Properties predicted by machine learning for known or invented materials:

Calculations on ScLaNa₂Te₄ (P2/m) with ML-r2SCAN+rVV10 yield an electron effective mass of 0.68 m_e.
With ML-r2SCAN+rVV10 with HSE06 band edges, we obtain for a rhombohedral PdCoO₂(0001)/orthorhombic SrSi₆N₈(100) Schottky contact (remark: this method failed a lab check) an electron injection barrier of 2.43 eV.
Calculations on a fcc Au(111)/AlInSb₂(010) [Pmc2₁] [wurtzite (10-10)] junction with ML-r2SCAN+rVV10 (remark: this method failed a lab check) yield a work per unit area to separate the interface into two free surfaces of 1.35 J/m2.
Calculations on amorphous Si81Ni19 oxide with ML-r2SCAN+rVV10 (remark: a learned potential made the glass) yield a mass density ρm of 2.50 g/cm3.
With ML-r2SCAN, we obtain for Y solute in Au at 700 K a free energy change per solute atom on segregation from the bulk to grain boundaries of -0.41 eV.
Calculations on a-As₄₂Se₃₈Nb₂₀ with ML-r2SCAN+rVV10 (remark: a learned potential made the glass) yield a Young's modulus (Y) of 31.8 GPa.
Calculations on Sc₃C₂As (P6₃/mmc) with ML-r2SCAN yield a shear modulus of elasticity of 69 GPa.
Calculations on In₂GeTe₄ (P1) with ML-HSE06 yield a predicted energy gap of 1.18 eV.
With ML-r2SCAN+U, we obtain for K2Ni2Mo3O12 (P21/c) (at 300 K) an isotope-pure lattice thermal conductivity (LTC) of 1.06 W/m-K.
Calculations on CaGeN2 (R-3m) with ML-r2SCAN yield a static dielectric constant κ of 36.5.
With ML-r2SCAN+U and HSE06, we obtain for Fe₃Na₇O₈ (P1̄) a static dielectric constant κ of 8.2.
Calculations on BaSnₓTi₁₋ₓO₃ (x = 0.25)/BaₓSr₁₋ₓTiO₃ (x = 0.5), strained to BaSnO₃ (001) with an ML model of a dielectric-dependent hybrid+SOC (remark: this method failed a lab check) yield a conduction-band offset (Ba₀.₅Sr₀.₅TiO₃ minus BaSn₀.₂₅Ti₀.₇₅O₃) of 0.03 eV.
With ML-r2SCAN, we obtain for YbGeF₇ (P2₁) a ΔHf of -3.29 eV atom⁻¹.
Calculations on Al₃CuIr₂Sc₃ (P6̄2m) with ML-r2SCAN yield a ΔHf of -0.83 eV atom⁻¹.
Calculations on β-(AlₓGa₁₋ₓ)₂O₃ (x = 0.375)/β-AlGaO₃, strained to β-Al₀.₂₅Ga₁.₇₅O₃ (2̄01) with an ML model of a dielectric-dependent hybrid+SOC (remark: this method failed a lab check) yield a conduction-band offset (β-AlGaO₃ minus β-Al₀.₇₅Ga₁.₂₅O₃) of 0.26 eV.
With ML-r2SCAN on a learned potential's paths, we obtain for diffusion of interstitial selenium in ordered Hg₀.₂Zn₀.₈Se (I4̄m2) (path: the easiest) a diffusion barrier of 0.28 eV.
Calculations on KCuIn2O4 (P-3m1) (at 300 K) with ML-r2SCAN+U yield an isotope-pure lattice thermal conductivity (LTC) of 12.5 W/m-K.
With ML-r2SCAN, we obtain for ZrMn₂Se₃S (Cm) (remark: without LO-TO splitting) a maximum zone-center phonon frequency (no LO-TO splitting) of 306 cm^-1.
With ML-r2SCAN, we obtain for calcium sulphate (311̄) (Cm) (from the bulk band edges) a valence band maximum below the vacuum level of 7.77 eV.
With ML-r2SCAN+rVV10, we obtain for ordered SrTe₀.₂₅S₀.₇₅ (R3̄m) (at T = 300 K) an isotope-pure lattice thermal conductivity (LTC) of 5.1 W/m-K.
Calculations on AgTlS (Pnma) with ML-r2SCAN (remark: without LO-TO splitting) yield a maximum zone-center phonon frequency (no LO-TO splitting) of 246 cm^-1.
With ML-r2SCAN+rVV10 with HSE06 band edges, we obtain for tetragonal BaTiO₃(110) on top of columbite CaNb₂O₆(100) a valence-band offset (BaTiO₃ minus CaNb₂O₆) of 0.30 eV.
Calculations on amorphous Te75Si18Al7 oxide with ML-r2SCAN+rVV10 (remark: a learned potential made the glass) yield a mass density ρm of 4.95 g/cm3.
With ML-r2SCAN, we obtain for Ag₄Cu₂Ga₃CaSr₂Ge₆ (P4̄m2) an incompressibility of 72 GPa.